Note: every value here is a machine-learned estimate of the named method's result; none was calculated or measured. Some random noise has been added.

Evaluating the neutral binding energy (referenced to the two isolated neutral defects, positive if pairing is favoured) for wurtzite AlN with the Pt_Al substitutional defect sitting right next to a single Sr atom replacing Al with surrogate HSE06 gives about 0.9 eV.
Within surrogate HSE06, the pair binding energy (energy of the isolated neutral defects minus that of the neutral pair) for the nearest-neighbour configuration of the Fe_i defect and Bi occupying one Be site in BeO (P63mc) comes to -0.4 eV.
The surrogate HSE06 prediction for the defect-defect binding energy of Na substituting for Si next to an extra B atom between lattice sites in zircon, ZrSiO4 (remark: all defects neutral) is 9.4 eV.
Property: neutral binding energy (referenced to the two isolated neutral defects, positive if pairing is favoured); system: the first-neighbour pair formed by Re at a site normally held by In and one Ag atom in an interstitial position in zinc-blende InP; surrogate HSE06 value: 0.2 eV.
Note that the surrogate HSE06 defect-pair binding energy for the nearest-neighbour configuration of Pt at a site normally held by Al and an empty Al lattice site in Al2O3 (C2/m) (remark: all defects neutral) is about 2.1 eV.
The surrogate HSE06 number for the association energy (energy released on pairing, with all species neutral) of monolayer MoSe2 containing F substituting for Se and an adsorbed Ti atom as nearest neighbours is 3.4 eV.
System: an interstitial Ta atom with the Ca_Ti substitutional defect as its nearest neighbour in TiO2 (P42/mnm); functional: surrogate HSE06; pairing energy (isolated neutral defects minus neutral pair, positive if bound): about 5.5 eV.
Note that the surrogate HSE06 defect-pair binding energy (all species neutral, positive for attraction) for a pair of adjacent defects in rock-salt MgO comprising the Be_Mg substitutional defect and the Zr_i defect is 4.2 eV.
Note that the surrogate HSE06 binding energy (separated minus paired, all defects neutral) for the B interstitial and the Nb_La substitutional defect side by side in hexagonal La2O3 is about 2.2 eV.
